ML-DFT-r2SCAN predicts that SrLa3Al2 (C2/m) has a Young's modulus of 47.1 GPa.